| crystal | space group | theory | remark | top optical phonon [cm-1] |
|---|---|---|---|---|
| C26H30N8O6S2 | P-1 | ML-DFT-r2SCAN | without LO-TO splitting | 3336 |
| In2SiSe | P213 | ML-r²SCAN+rVV10 | without LO-TO splitting | 350 |
| LaYCuSnSe4S | C2 | ML-r²SCAN+rVV10 | without LO-TO splitting | 281 |
| chalcopyrite-type BeSiP2 | - | ML-r²SCANh | without LO-TO splitting | 611 |
| CoFeP4O12 | C2/c | ML-r²SCAN+U | without LO-TO splitting | 1313 |
| Eu2HfZr2TiPb2Se12 | R3m | ML-DFT-HSE06 | without LO-TO splitting | 261 |
| La3Hf3Al6IrPd8 | Cmc21 | ML-DFT-r2SCAN | without LO-TO splitting | 325 |
| LiMoF6 | C2/m | ML-DFT-r2SCAN | without LO-TO splitting | 697 |